Formula  Space group  Functional  ρλ along the most favorable axis [×10⁻¹⁶ Ω m²]
Bi3 Ce1 In4 Pt2 Sn12  No. 1  ML-r2SCAN  26